Estimated by a model fitted to DFT

| crystal | symmetry | case | theory | remark | result |
|---|---|---|---|---|---|
| diamond (C) | - | Ga_C substitution next to a P_C substitution | estimated HSE06 | - | neutral complex dissociation energy 3.58 eV |
| 3C-SiC | F-43m | 1NN complex of the Ag_Si substitutional defect with O substituting for C | estimated HSE06 | - | binding energy (attraction positive) for Ag_Si(-1) + O_C(+2) → Ag_Si–O_C(+1) 2.72 eV |
| α-quartz SiO2 | P3221 | nearest-neighbor pair of a Cu interstitial and N in place of one O atom | ML-predicted HSE06 | shallow levels aren't counted | ε(0/-2) above the valence band maximum 6.98 eV |
| cubic BN | - | single Ca atom replacing B as a nearest neighbour of a single C interstitial | ML-predicted HSE06 | - | binding energy of the complex formed via Ca_B(-1) + C_i(+1) → Ca_B–C_i(0) 1.97 eV |
| GaP | F-43m | Sb atom at an interstitial site carrying total charge +3, zinc-blende | ML-HSE06 | - | activation energy for migration 1.63 eV |
| wurtzite ZnO | P63mc | first-neighbour pair formed by an interstitial Ni atom and the H interstitial | surrogate HSE06 | shallow levels aren't counted | location of ε(+3/+2) above the valence band edge 0.4 eV |
| Si-I | - | substitutional Mn on the Si site paired with interstitial O at nearest-neighbour distance | ML-estimated HSE06 | - | binding energy (positive if they attract) (Mn_Si(0) + O_i(0) → Mn_Si–O_i(0)) 0.42 eV |
| monoclinic Ga2O3 | - | interstitial Li next to interstitial Ni | surrogate HSE06 | shallow levels aren't counted | E_C − ε(+3/+2) 2.03 eV |
| wurtzite GaN | - | nearest-neighbour configuration of a single Cr interstitial and substitutional Ge on the Ga site | estimated HSE06 | - | fixed-charge binding energy for Ge_Ga(+1) + Cr_i(+3) → Ge_Ga–Cr_i(+4) -1.59 eV |
| polar orthorhombic HfO2 | - | Ag(i) in the +2 charge state | ML-predicted r2SCAN | - | long-range migration barrier 1.69 eV |
| bixbyite In2O3 | Ia-3 | S at a site normally held by O next to interstitial F | ML-HSE06 | - | binding energy with pair and constituents neutral 0.91 eV |
| SiGe, ordered as zinc blende (the real alloy is random) | - | N at an interstitial site paired with the Si vacancy at nearest-neighbour distance | ML-HSE06 | - | pair binding energy at total charge +1 1.81 eV |
| wurtzite AlN | - | Ga-on-Al substitution as a nearest neighbour of the Cl_N substitutional defect | estimated HSE06 | - | binding energy associated with Cl_N(0) + Ga_Al(0) → Cl_N–Ga_Al(0) 0.67 eV |
| hcp Co | - | N(Co) diffusing via V(Co) | estimated r2SCAN | - | energy barrier for diffusion (excluding formation) 0.92 eV |
| zircon-type HfSiO4 | - | complex of As substituting for Si and Ge in place of one Si atom | estimated HSE06 | - | pair binding energy for a Fermi level at the conduction band's bottom -1.37 eV |
| θ-Al2O3 | - | diffusing I interstitials [-1] | estimated HSE06 | - | diffusion barrier 1.06 eV |